| crystal | symmetry | theory | result |
|---|---|---|---|
| CaPdZn2Si (calcium palladium zinc silicide) | Imm2, no. 44 | ML-r2SCAN | interband imaginary permittivity ε″ at 2 eV 12.1 |
| Zr-Pt-Al compound Zr2PtAl2 | P4/mbm, no. 127 | ML-r2SCAN | crystal binding energy relative to isolated atoms 5.69 eV/atom |
| Sr2Ir3RhGe4 (strontium iridium rhodium germanide) | P2/c, no. 13 | ML-r2SCAN | absorptive part ε2 of the complex permittivity for 633 nm light 15.2 |
| Y-Pt-Mg compound YPtMg | Pnma, no. 62 | ML-r2SCAN | bulk/shear modulus ratio 3.02 |
| Cr6Ti4Zr3La7O38 | Cc, no. 9 | ML-r2SCAN+U shifted to the HSE06 gap | real part of the complex refractive index at 589 nm 2.51 |
| hexagonal AuSn(0001) grown on tetragonal CuInS2(101) | - | ML-r2SCAN+rVV10 | shortest nearest-neighbor distance across the interface 2.41 Å |
| NaAg2Se2O10H2 | C2/m, no. 12 | ML-r2SCAN | stiffness coefficient c12 29 GPa |
| Cu2HfAlSe4 | I-42m | ML-r2SCAN | magnetisation μ0M 0.034 T |